Machine-learning estimates, not calculations

1. HfO$_{2}$ in Pca2$_{1}$, vacancy–lithium defect pair ($\mathrm{V_{O}}$–$\mathrm{Li_{i}}$): ML-predicted HSE06 (remark: shallow levels aren't counted) transition level above valence band (+1/0) 4.93 eV
2. 4H-SiC, aluminum–fluorine defect pair ($\mathrm{Al_{C}}$–$\mathrm{F_{C}}$): ML-HSE06 (remark: shallow levels aren't counted) transition level above valence band (+2/+1) 1.24 eV
3. wurtzite GaN in P6$_{3}$mc, potassium–manganese defect pair ($\mathrm{K_{Ga}}$–$\mathrm{Mn_{Ga}}$): ML-HSE06 (remark: shallow levels aren't counted) transition level above valence band (+1/0) 0.68 eV